About these data: all values are estimated by a machine-learned model of the named method and are neither calculated nor measured. Some random noise has been added.

Here the bulk-to-interface transfer energy (dopant energy at the best interface site minus that in the semiconductor) for NiSi2 (fluorite type) on Ge(111) with Ta at an interstitial site at the interface (remark: an idealized interface) is given by ML-estimated r2SCAN as -4.1 eV.
Within ML-estimated r2SCAN+rVV10, the relaxed adhesion energy (work per area to split the interface, minimized over which surface keeps the impurity) for RuAl(110)/NiGe(011) (MnP structure) with H at a coverage of 0.14 ML between film and substrate (remark: this method has passed no lab check, and failed one on pairs that react) comes to 2.9 J/m².
Note on an interface between GdSi and Si(110) containing Bi occupying one Si site (remark: an idealized interface): dopant segregation energy (best interface site relative to the semiconductor interior, negative if the interface is preferred) with ML-estimated r2SCAN is about -2.6 eV.
The ML-estimated r2SCAN functional places the impurity-modified work of separation for corundum-type Al2O3(11-20) coated with Pd(001), with C impurities at 4.2e14 cm⁻² at the boundary (remark: not checked against measurements) at 0.4 J/m².
In this work, the binding energy (drop in energy from two distant neutral defects to one neutral pair) for a complex of substitutional S on the O site and substitutional Co on the Ga site at nearest-neighbour separation in β-Ga2O3 at the ML-estimated HSE06 level is 0.9 eV.
Within ML-estimated HSE06, the defect-defect binding energy for SiGe with one Nb atom in place of a host Ge atom sitting right next to vanadium on the Si sublattice (remark: all defects neutral) comes to 1.1 eV.
